Estimates, from a fitted model

Each compound, then its ML-estimated formation enthalpy [eV/atom]
SV2: -0.76
RbPF6: -3.0
Te0.1Co0.9O2: -1.1
Al2Ga3: -0.04
Sc0.05Y0.95H1.92: -0.78
Mg2B3: -0.19
Na1.8Ag0.2MoO4: -2.0
Cs2GeSb2Cl6F10: -2.1
Si3Mg: 0.00
KCSO: -1.1
WS6 [Cmcm]: -0.31
EuAu2: -0.75
GdGe2Ir: -0.8
YbHO2: -2.8
BaGa12O19 [P63/mmc]: -2.3
Pr3Pt4: -1.1
HoCrSi: -0.58
SbSeCl: -0.56
K22La3: 0.03
Eu4IBr10: -2.1
RbNiO2: -1.3
Zn2Sb2S5: -0.56
SiSn2: 0.03
HoCr2: 0.05
CuAs2: -0.07
MoC [P-6m2]: -0.21
YGe4Au4: -0.32
Rb2PdCl4: -1.6
ErMgF5: -4.2
La2Se9P3: -1.0
P2N: -0.04
Pr4Fe2O9: -3.1